Within ML-r²SCAN+rVV10, tetragonal I6K2Po [I4/m, No. 87] is found to have a formation energy per atom of -0.91 eV atom⁻¹.
Within ML-r2SCAN meta-GGA, Mg4P6N12S [I-43m] is found to have a formation energy per atom of -1.11 eV atom⁻¹.
tetragonal As3Ca5FO12 [I-4m2, No. 119] was studied in ML-r2SCAN meta-GGA, where its formation energy per atom equals -2.64 eV atom⁻¹.
monoclinic Te4TiV [P2/m, No. 10] was studied in ML-r²SCAN+D4, where its formation energy per atom equals -0.63 eV atom⁻¹.
hexagonal Ho6RhSn2 [P-62m, No. 189] was studied in ML-r2SCAN meta-GGA, where its formation energy per atom equals -0.71 eV atom⁻¹.
CaSr5As4 [C2/m] was studied in ML-r²SCAN+rVV10, where its formation energy per atom equals -1.23 eV atom⁻¹.
orthorhombic Al7Co7Ga4W2Zr2 [Pmmm, No. 47] was studied in ML-r2SCAN meta-GGA, where its formation energy per atom equals -0.37 eV atom⁻¹.
Within ML-r²SCAN+rVV10, monoclinic S7Sc2Y3 [C2/m, No. 12] is found to have a formation energy per atom of -2.36 eV atom⁻¹.